Machine-learning estimates, not calculations

We ran ML-predicted r2SCAN+rVV10 on an α-Ga(001)/TiO2(112) (I41/amd) junction (remark: this method failed a lab check: work of separation) and found that its interfacial work of separation is 0.47 J/m². When P4/nmm ZrSiSe(001) on R-3m HgIn(01-12) is calculated with ML-predicted r2SCAN+rVV10, the interfacial work of separation is 0.53 J/m². When a C49 ZrSi2(021)/orthorhombic IrGe(101) junction is calculated with ML-predicted r2SCAN+rVV10, the interfacial work of separation is 3.34 J/m². We ran ML-predicted r2SCAN+rVV10 on an orthorhombic PtGe(001)/orthorhombic SrNbO3(101) junction and found that its interfacial work of separation is 1.65 J/m². When a cubic Ti2C(111)/hexagonal ScB2(0001) junction is calculated with ML-predicted r2SCAN+rVV10, the interfacial work of separation is 8.64 J/m². When a trigonal Sb2Te(0001)/tetragonal ZrSiSe(001) junction is calculated with ML-predicted r2SCAN+rVV10, the interfacial work of separation is 0.32 J/m². When the anti-anatase-structured Mo2N(100)–Be(0001) interface is calculated with ML-predicted r2SCAN+rVV10 (remark: this method has passed no lab check, and failed one on pairs that react), the interfacial work of separation is 3.29 J/m². We ran ML-predicted r2SCAN+rVV10 on I4/mcm CoSn2(101) on R3m GeTe(11-20) (remark: this method failed a lab check: work of separation) and found that its interfacial work of separation is 0.7 J/m². We ran ML-predicted r2SCAN+rVV10 on Fm-3m Rh2P(100) on Fm-3m Al(110) and found that its interfacial work of separation is 5.24 J/m². When an ε-Cu15Si4(110)/orthorhombic CrSBr(001) junction is calculated with ML-predicted r2SCAN+rVV10 (remark: this method failed a lab check: work of separation), the interfacial work of separation is 0.44 J/m². We ran ML-predicted r2SCAN+rVV10 on C2/m Pt3Si(11-1) on Cmcm SrSn(010) and found that its interfacial work of separation is 2.13 J/m². We ran ML-predicted r2SCAN+rVV10 on Fm-3m GeTe(110) on Pm-3m CsPbF3(110) and found that its interfacial work of separation is 0.35 J/m². We ran ML-predicted r2SCAN+rVV10 on a delafossite PtCoO2(01-12)/tetragonal LaCuOSe(100) junction (remark: this method failed a lab check: work of separation) and found that its interfacial work of separation is 0.94 J/m². When Pm-3m NiAl(110) on Im-3m Na(100) is calculated with ML-predicted r2SCAN+rVV10, the interfacial work of separation is 1.24 J/m². When an orthorhombic AlInN2(010) [wurtzite (10-10)]/tetragonal Sr3Ti2O7(001) junction is calculated with ML-predicted r2SCAN+rVV10, the interfacial work of separation is 1.01 J/m². When a tetragonal HgCdTe2(100) [zincblende (110)]/mullite-type Bi2Al4O9(100) junction is calculated with ML-predicted r2SCAN+rVV10, the interfacial work of separation is 0.24 J/m². When an A15 Cr3Si(100)/hexagonal LaZn5(0001) junction is calculated with ML-predicted r2SCAN+rVV10, the interfacial work of separation is 3.62 J/m². We ran ML-predicted r2SCAN+rVV10 on a cubic TiN(100)/tetragonal WSi2(001) junction and found that its interfacial work of separation is 1.64 J/m². When a hcp Lu(10-10)/cubic ZrRh3(110) junction is calculated with ML-predicted r2SCAN+rVV10, the interfacial work of separation is 4.97 J/m². When a fcc Cu(111)/hexagonal PrBr3(11-20) junction is calculated with ML-predicted r2SCAN+rVV10 (remark: this method failed a lab check: work of separation), the interfacial work of separation is 0.36 J/m². When Fm-3m La(111) on F-43m BP(100) is calculated with ML-predicted r2SCAN+rVV10 (remark: this method failed a lab check: work of separation), the interfacial work of separation is 3.27 J/m². We ran ML-predicted r2SCAN+rVV10 on a monoclinic MoO2(010)/cubic SrMg(100) junction and found that its interfacial work of separation is 2.21 J/m². When Fm-3m YSe(100) on Pm-3m ScF3(100) is calculated with ML-predicted r2SCAN+rVV10 (remark: this method failed a lab check: work of separation), the interfacial work of separation is 0.71 J/m². When a fcc Co(100)/cubic PbSe(100) junction is calculated with ML-predicted r2SCAN+rVV10 (remark: this method failed a lab check: work of separation), the interfacial work of separation is 1.68 J/m². We ran ML-predicted r2SCAN+rVV10 on a cubic Co2MnSi(111)/tetragonal HfH2(112) junction and found that its interfacial work of separation is 3.53 J/m². We ran ML-predicted r2SCAN+rVV10 on a cubic LiBr(110)/cubic AlAs(110) junction and found that its interfacial work of separation is 0.79 J/m². We ran ML-predicted r2SCAN+rVV10 on a fluorite-type NiSi2(110)/CsCl-type NdCd(110) junction and found that its interfacial work of separation is 2.7 J/m². When a hexagonal Nb2GaC(0001)/bcc Mo(111) junction is calculated with ML-predicted r2SCAN+rVV10, the interfacial work of separation is 4.12 J/m². We ran ML-predicted r2SCAN+rVV10 on a B27-TiB(001)/α-Ta(110) junction and found that its interfacial work of separation is 4.89 J/m². When a D03 Fe3Si(111)/CsCl-type TmTl(111) junction is calculated with ML-predicted r2SCAN+rVV10, the interfacial work of separation is 2.82 J/m². We ran ML-predicted r2SCAN+rVV10 on R-3c Ba3W2O9(11-20) on P42/mnm ZnF2(101) and found that its interfacial work of separation is 0.81 J/m². When a cubic LaMg2(111)/hexagonal Be(0001) junction is calculated with ML-predicted r2SCAN+rVV10, the interfacial work of separation is 2.49 J/m².